ML-r2SCAN+rVV10 shifted to the HSE06 gap predicts that francium potassium calcium bromide (FrKCaBr4) (P21/m, No. 11) has a direct absorption onset at α = 10 μm⁻¹ of 6.3 eV.

ML-r2SCAN+rVV10 shifted to the HSE06 gap gives Au2CCdDy2F6 (P-1, No. 2) a direct absorption onset at α = 10 μm⁻¹ of 2.8 eV.

ML-r2SCAN+rVV10 shifted to the HSE06 gap predicts that palladium indium bromide (PdIn2Br8) (C2/m, No. 12) has a direct absorption onset at α = 10 μm⁻¹ of 3.1 eV.

ML-r2SCAN+rVV10 shifted to the HSE06 gap gives RbLa3O5 (P21/c) a direct absorption onset at α = 10 μm⁻¹ of 5.8 eV.

ML-r2SCAN+rVV10 shifted to the HSE06 gap predicts that Zn9As3P2H2C4I11 (P21/c, No. 14) has a direct absorption onset at α = 10 μm⁻¹ of 3.3 eV.

ML-r2SCAN+rVV10 shifted to the HSE06 gap gives Br2Mo2S (Cmcm, No. 63) a direct absorption onset at α = 10 μm⁻¹ of 2.0 eV.

ML-r2SCAN+rVV10 shifted to the HSE06 gap gives H12C16O3 (P-6) a direct absorption onset at α = 10 μm⁻¹ of 3.3 eV.

ML-r2SCAN+rVV10 shifted to the HSE06 gap predicts that Bi3Hg2Li3Na2OSe8 (C2/m, No. 12) has a direct absorption onset at α = 10 μm⁻¹ of 2.4 eV.

ML-r2SCAN+rVV10 shifted to the HSE06 gap predicts that Br5C13Cl15O2Zn (P-1, No. 2) has a direct absorption onset at α = 10 μm⁻¹ of 5.2 eV.

ML-r2SCAN+rVV10 shifted to the HSE06 gap predicts that F2O11Pd3Te3 (Ccc2, No. 37) has a direct absorption onset at α = 10 μm⁻¹ of 2.7 eV.

ML-r2SCAN+rVV10 shifted to the HSE06 gap predicts that strontium calcium cadmium chloride (SrCaCdCl6) (R-3m, No. 166) has a direct absorption onset at α = 10 μm⁻¹ of 6.4 eV.

ML-r2SCAN+rVV10 shifted to the HSE06 gap gives indium tribromide (C2/m, No. 12) a direct absorption onset at α = 10 μm⁻¹ of 4.4 eV.

ML-r2SCAN+U shifted to the HSE06 gap predicts that tantalum vanadium oxide (Ta2V4O9) (R-3c, No. 167) has a direct absorption onset at α = 10 μm⁻¹ of 2.3 eV.

ML-r2SCAN+U shifted to the HSE06 gap gives MgFeO(BO3) (Cc) a direct absorption onset at α = 10 μm⁻¹ of 3.8 eV.

ML-r2SCAN+rVV10 shifted to the HSE06 gap gives Ag4Po4Zr (I-42m, No. 121) a direct absorption onset at α = 10 μm⁻¹ of 2.0 eV.

ML-r2SCAN shifted to the HSE06 gap predicts that InO(OH) (P21/m) has a direct absorption onset at α = 10 μm⁻¹ of 4.9 eV.

ML-r2SCAN+U shifted to the HSE06 gap predicts that AsLaMnO6 (P312, No. 149) has a direct absorption onset at α = 10 μm⁻¹ of 4.5 eV.

ML-r2SCAN shifted to the HSE06 gap predicts that cesium molybdenum nitride (Cs3MoN3) (Cc, No. 9) has a direct absorption onset at α = 10 μm⁻¹ of 2.9 eV.

ML-r2SCAN shifted to the HSE06 gap predicts that Ca6N3I2Br (P-3m1) has a direct absorption onset at α = 10 μm⁻¹ of 3.9 eV.

ML-r2SCAN shifted to the HSE06 gap gives Ac6Al2S14Si (P3, No. 143) a direct absorption onset at α = 10 μm⁻¹ of 4.1 eV.

ML-r2SCAN shifted to the HSE06 gap predicts that C6Cs2LiMnN6 (P21/c, No. 14) has a direct absorption onset at α = 10 μm⁻¹ of 4.8 eV.

ML-r2SCAN shifted to the HSE06 gap predicts that CaMnS5Sn2Sr (P1, No. 1) has a direct absorption onset at α = 10 μm⁻¹ of 2.5 eV.

ML-r2SCAN+rVV10 shifted to the HSE06 gap gives C17H11Br2NO2 (P-1, No. 2) a direct absorption onset at α = 10 μm⁻¹ of 3.3 eV.

ML-r2SCAN shifted to the HSE06 gap gives samarium yttrium palladium oxide (SmYPdO4) (P1, No. 1) a direct absorption onset at α = 10 μm⁻¹ of 3.1 eV.